Properties predicted by machine learning for real and hypothetical materials (not simulated directly):

When La3Sc6Al10Ag6Bi9 (Immm) is calculated with ML-DFT-r2SCAN, the ħω_p is 2.29 eV.

We ran ML-DFT-r2SCAN on In4CuRh3Y2 (P-4m2, no. 115) and found that its ħω_p is 4.36 eV.

When Hf4PtNa4N6 (P2/m, no. 10) is calculated with ML-DFT-r2SCAN, the ħω_p is 2.72 eV.

We ran ML-r2SCAN+rVV10 on LiHgTl3Sb4 (P-43m) and found that its ħω_p is 0.96 eV.